| Crystal | Symmetry | Method | low-frequency dielectric constant |
|---|---|---|---|
| RaB2O4 | R-3c | ML-r²SCAN | 7.3 |
| Ac1 K2 Np1 O6 | Pc | ML-r2SCANh | 13.5 |
| Cu3 Fe1 Hg1 Ni4 O8 | Amm2 | ML-r2SCAN+U and HSE06 | 11.4 |
| Mg1 Se1 | F4̄3m | ML-r²SCAN | 6.6 |
| Ge1 Ru1 Te1 | Pmn2₁ | ML-r²SCAN | 30.9 |
| Ba1 O6 Sb2 | P3̄1m | ML-r2SCANh | 9.1 |
| CsMgCrF6 | Imma | ML-r2SCAN+U and HSE06 | 6.53 |
| Cu1 K1 Mg1 Te2 | P3m1 | ML-r²SCAN | 10.4 |
| Cr2 Fe1 O8 Pa1 Pr1 | I4₁/amd | ML-HSE06 | 23.3 |
| Cs1 S4 Si1 Y1 | P2₁2₁2₁ | ML-r2SCAN+rVV10 and HSE06 | 8.7 |
| Ca2 Mn1 Se3 | Cc | ML-r²SCAN | 7.6 |
| B9 Ba1 Li3 S18 Sr2 | Cc | ML-r²SCAN | 8.1 |